Approximate values from a learned model for real and hypothetical materials:

ML-r2SCAN+rVV10 run on LaOBr (001) with a W (110) overlayer (remark: this method failed a lab check) finished: separation work = 0.52 J m-2